## R-3m KErS2(10-14) on a C2/m MnPS3(001) substrate
ML-r2SCAN+rVV10 results
remark: this method failed a lab check
work per unit area to separate the interface into two free surfaces: 0.28 J m⁻²

## Pnma Ca2Ge(100) on a R-3m Sb2Te3(0001) substrate
ML-r2SCAN+rVV10 results
remark: this method failed a lab check
work per unit area to separate the interface into two free surfaces: 0.93 J m⁻²

## Pnma Ni2Si(101) on a P63/mmc LaSeF(10-10) substrate
ML-r2SCAN+rVV10 results
remark: this method failed a lab check
work per unit area to separate the interface into two free surfaces: 0.83 J m⁻²

## Pm-3m YAg(110) on Cmc21 Zn2PN3(100)
ML-r2SCAN+rVV10 results
remark: this method failed a lab check
work per unit area to separate the interface into two free surfaces: 2.11 J m⁻²

## Fm-3m NiSi2(111) on I-4 ZnAl2Te4(100)
ML-r2SCAN+rVV10 results
remark: this method failed a lab check
work per unit area to separate the interface into two free surfaces: 0.37 J m⁻²

## Cmcm BaPdS2(110) on a P-3m1 SnSe2(0001) substrate
ML-r2SCAN+rVV10 results
remark: this method failed a lab check
work per unit area to separate the interface into two free surfaces: 0.45 J m⁻²

## Pn-3m SiC2N4(100) on an I4/mmm Pa(110) substrate
ML-r2SCAN+rVV10 results
remark: this method failed a lab check
work per unit area to separate the interface into two free surfaces: 2.22 J m⁻²

## P63mc AlN(11-20) on Fd-3m Ca2Ta2O7(100)
ML-r2SCAN+rVV10 results
remark: this method failed a lab check
work per unit area to separate the interface into two free surfaces: 1.58 J m⁻²